Please note that all values here are machine-learned estimates of the indicated method's results, not actual calculations or measurements. Some random noise has been added.

Going by ML-predicted HSE06, the defect-pair binding energy (all species neutral, positive for attraction) for a single Li atom replacing Ge in the first coordination shell of the Bi-on-Ge substitution in Ge (Fd-3m) should be 1.97 eV.
In the ML-predicted HSE06 description of a single O interstitial as a nearest neighbour of interstitial Fe in silicon, the neutral-state binding energy is 0.2 eV.
The short answer is that the ML-predicted HSE06 association energy (energy released on pairing, with all species neutral) for Si with an interstitial S atom sitting right next to Pd on a host lattice site is 1.6 eV.
We consider the defect in Ge (Fd-3m) made by adding Nb at an interstitial site to the BeV cluster, for which the ML-predicted HSE06 neutral-interstitial binding energy is 3.48 eV.
Method: ML-predicted r2SCAN; property: interface segregation energy (referenced to the dopant inside the semiconductor, negative if the best interface site attracts it); structure: an interstitial Zn atom in the interfacial region of Zr3Si2 (U3Si2 type)/Ge(110) (remark: an idealized interface); value: about -1.9 eV.
The entry for a defect pair in Al2O3 (R-3c) with the Se_O substitutional defect next to Bi at a site normally held by O (remark: all defects neutral) records the ML-predicted HSE06 defect-defect binding energy as 0.43 eV.
With the ML-predicted HSE06 functional, the neutral complex binding energy for Y at a site normally held by Ge and Nb substituting for Ge side by side in SiGe, ordered as zinc blende (the real alloy is random) works out to 2.33 eV.
Note that the ML-predicted r2SCAN best-site segregation energy for Zn on the Si sublattice located at the Si(001)/amorphous Zr0.9Y0.1O1.95 boundary (remark: an idealized interface; a learned potential made the glass) is 0.3 eV.
The short answer is that the ML-predicted HSE06 interstitial detachment energy (cost of moving the added interstitial far from the cluster, all species neutral) for Si containing the Al_i defect attached to a vacant site bordered by four Ge in substitutional positions is about 6.1 eV.
With the ML-predicted HSE06 functional, the incremental interstitial binding energy for a monovacancy with one Zn substituted in its first shell in silicon with the Sc_i defect attached (remark: all defects neutral) works out to 3.7 eV.
The entry for interstitial W with one Sn atom in place of a host B atom as its nearest neighbour in bulk hexagonal BN records the ML-predicted HSE06 neutral complex binding energy as about 1.4 eV.
ML-predicted HSE06 puts the incremental interstitial binding energy for the defect in silicon made by adding the Ni_i defect to a complex of one vacancy and one Zn on adjoining lattice sites (remark: all defects neutral) at about 2.99 eV.
Note on substitutional W on the Ge site and F substituting for O side by side in rutile GeO2: pair binding strength (energy by which the neutral pair lies below its separate neutral constituents) with ML-predicted HSE06 is 2.4 eV.
Entry for an overlayer of TiAl(101) on Al-ended Ti2AlN(0001) (211 MAX structure) with Si at a dose of 6.5e14 cm^-2 at the buried interface (remark: this method has passed no lab check, and failed one on pairs that react): ML-predicted r2SCAN+rVV10 work of separation after relaxation = 2.24 J/m².
